crystal; theory; remark; result
interface of MgSe0.4375S0.5625 with In0.25Al0.75As0.75Sb0.25 grown on InP(001); ML-HSE06+SOC; this method failed a lab check; valence-band offset (MgS0.5625Se0.4375 minus In0.25Al0.75As0.75Sb0.25) -2.1 eV
interface of Al0.3125Ga0.6875As0.5625P0.4375 with Ga0.5Al0.5As grown on Si0.03Ge0.97(001); ML-HSE06+SOC; this method failed a lab check; valence-band offset (Al0.3125Ga0.6875As0.5625P0.4375 minus Al0.5Ga0.5As) 0.0 eV
interface of In0.0625Al0.8125Ga0.125N with In0.25Al0.125Ga0.625N grown on AlN(0001); ML-HSE06+SOC; this method failed a lab check; valence-band offset (In0.0625Al0.8125Ga0.125N minus In0.25Al0.125Ga0.625N) -0.8 eV
interface of In0.5625Ga0.4375As0.9375P0.0625 with Cd0.8125Hg0.1875S grown on InP(001); ML-HSE06+SOC; this method failed a lab check; valence-band offset (In0.5625Ga0.4375As0.9375P0.0625 minus Hg0.1875Cd0.8125S) 1.1 eV
interface of MgTe0.25Se0.75 with aluminum arsenide grown on GaSb(001); ML-HSE06+SOC; this method failed a lab check; valence-band offset (MgSe0.75Te0.25 minus AlAs) -1.1 eV
interface of In0.3125Ga0.6875As0.5625P0.4375 with Al0.375In0.625P grown on GaAs(001); ML-HSE06+SOC; this method failed a lab check; valence-band offset (In0.3125Ga0.6875As0.5625P0.4375 minus In0.625Al0.375P) 0.5 eV
interface of Ga0.4375In0.5625Sb with In0.625Ga0.375As0.5625Sb0.4375 grown on GaSb(110); ML-HSE06+SOC; this method failed a lab check; valence-band offset (In0.5625Ga0.4375Sb minus In0.625Ga0.375As0.5625Sb0.4375) 0.5 eV
interface of In0.125Al0.125Ga0.75As with GaP0.875As0.125 grown on GaAs(001); ML-HSE06+SOC; this method failed a lab check; valence-band offset (In0.125Al0.125Ga0.75As minus GaAs0.125P0.875) 0.2 eV
Al0.875Ga0.125As0.6875P0.3125/Si0.625Ge0.375 on GaAs(001); ML-HSE06+SOC; this method failed a lab check; valence-band offset (Al0.875Ga0.125As0.6875P0.3125 minus Si0.625Ge0.375) -0.7 eV
interface of Ga0.8125Al0.1875As with GaP0.125As0.875 grown on GaAs(001); ML-HSE06+SOC; this method failed a lab check; valence-band offset (Al0.1875Ga0.8125As minus GaAs0.875P0.125) -0.1 eV
AlAs/In0.5Ga0.5P on In0.125Ga0.875Sb(001); ML-HSE06+SOC; this method failed a lab check; valence-band offset (AlAs minus In0.5Ga0.5P) -0.1 eV
interface of indium phosphide with aluminum arsenide grown on Si0.25Ge0.75(001); ML-HSE06+SOC; this method failed a lab check; valence-band offset (InP minus AlAs) 0.3 eV
interface of InSb0.25As0.75 with In0.3125Ga0.6875As0.25Sb0.75 grown on GaSb(001); ML-HSE06+SOC; this method failed a lab check; valence-band offset (InAs0.75Sb0.25 minus In0.3125Ga0.6875As0.25Sb0.75) -0.2 eV
interface of aluminum antimonide with In0.25Al0.75As0.6875Sb0.3125 grown on InP(001); ML-HSE06+SOC; this method failed a lab check; valence-band offset (AlSb minus In0.25Al0.75As0.6875Sb0.3125) 0.5 eV
interface of In0.1875Ga0.8125P0.8125Sb0.1875 with Ge0.28125Si0.71875 grown on Si0.46875Ge0.53125(001); ML-HSE06+SOC; this method failed a lab check; valence-band offset (In0.1875Ga0.8125P0.8125Sb0.1875 minus Si0.71875Ge0.28125) 0.1 eV
interface of In0.25Ga0.75As0.3125P0.6875 with indium arsenide grown on GaAs(001); ML-HSE06+SOC; this method failed a lab check; valence-band offset (In0.25Ga0.75As0.3125P0.6875 minus InAs) -0.6 eV
interface of In0.875Ga0.125As0.375P0.625 with Ga0.75Al0.25Sb grown on GaAs(110); ML-HSE06+SOC; this method failed a lab check; valence-band offset (In0.875Ga0.125As0.375P0.625 minus Al0.25Ga0.75Sb) -1.0 eV
interface of tin with Ge0.125Si0.875 grown on GaAs(001); ML-HSE06+SOC; this method failed a lab check; valence-band offset (Sn minus Si0.875Ge0.125) 0.7 eV
interface of In0.3125Al0.125Ga0.5625N with In0.125Al0.375Ga0.5N grown on GaN(0001); ML-HSE06+SOC; this method failed a lab check; valence-band offset (In0.3125Al0.125Ga0.5625N minus In0.125Al0.375Ga0.5N) 0.4 eV
interface of AlSb0.25P0.75 with In0.6875Ga0.3125As0.25P0.75 grown on In0.3125Ga0.6875P(001); ML-HSE06+SOC; this method failed a lab check; valence-band offset (AlP0.75Sb0.25 minus In0.6875Ga0.3125As0.25P0.75) -0.1 eV
interface of Hg0.5Zn0.0625Cd0.4375Se0.4375Te0.5625 with aluminum antimonide grown on InP(110); ML-HSE06+SOC; this method failed a lab check; valence-band offset (Hg0.5Zn0.0625Cd0.4375Se0.4375Te0.5625 minus AlSb) -0.2 eV
interface of Mg0.875Cd0.125Te with CdTe0.6875S0.3125 grown on Zn0.4375Mg0.5625Te(110); ML-HSE06+SOC; this method failed a lab check; valence-band offset (Cd0.125Mg0.875Te minus CdS0.3125Te0.6875) -0.3 eV
interface of In0.75Al0.25As0.4375P0.5625 with Hg0.125Zn0.25Cd0.3125Mg0.3125Se grown on InP(110); ML-HSE06+SOC; this method failed a lab check; valence-band offset (In0.75Al0.25As0.4375P0.5625 minus Hg0.125Zn0.25Cd0.3125Mg0.3125Se) 0.6 eV
In0.3125Al0.6875As0.9375P0.0625/Cd0.8125Mg0.1875S on GaP(001); ML-HSE06+SOC; this method failed a lab check; valence-band offset (In0.3125Al0.6875As0.9375P0.0625 minus Cd0.8125Mg0.1875S) 1.4 eV
interface of Ga0.25In0.75As with In0.875Al0.0625Ga0.0625Sb grown on GaSb(001); ML-HSE06+SOC; this method failed a lab check; valence-band offset (In0.75Ga0.25As minus In0.875Al0.0625Ga0.0625Sb) -0.7 eV
interface of Ga0.5Al0.5As with In0.375Al0.0625Ga0.5625P grown on GaAs(001); ML-HSE06+SOC; this method failed a lab check; valence-band offset (Al0.5Ga0.5As minus In0.375Al0.0625Ga0.5625P) 0.2 eV
In0.625Al0.1875Ga0.1875P/AlP0.375Sb0.625 on AlP0.75Sb0.25(001); ML-HSE06+SOC; this method failed a lab check; valence-band offset (In0.625Al0.1875Ga0.1875P minus AlP0.375Sb0.625) -0.8 eV
interface of Ga0.5625In0.4375As with In0.125Al0.875As0.625Sb0.375 grown on InP(001); ML-HSE06+SOC; this method failed a lab check; valence-band offset (In0.4375Ga0.5625As minus In0.125Al0.875As0.625Sb0.375) 0.1 eV
interface of In0.75Al0.25As0.75Sb0.25 with Al0.0625In0.9375As grown on InP(001); ML-HSE06+SOC; this method failed a lab check; valence-band offset (In0.75Al0.25As0.75Sb0.25 minus In0.9375Al0.0625As) 0.2 eV
interface of Ga0.25In0.75As with Ga0.1875Al0.8125As grown on GaP(001); ML-HSE06+SOC; this method failed a lab check; valence-band offset (In0.75Ga0.25As minus Al0.8125Ga0.1875As) 0.7 eV
interface of aluminum with Ge0.40625Si0.59375 grown on Si0.25Ge0.75(001); ML-HSE06+SOC; this method failed a lab check; valence-band offset (Al minus Si0.59375Ge0.40625) -0.4 eV
interface of Ga0.5In0.5Sb with AlSb0.9375As0.0625 grown on In0.28Al0.72As(001); ML-HSE06+SOC; this method failed a lab check; valence-band offset (In0.5Ga0.5Sb minus AlAs0.0625Sb0.9375) 0.7 eV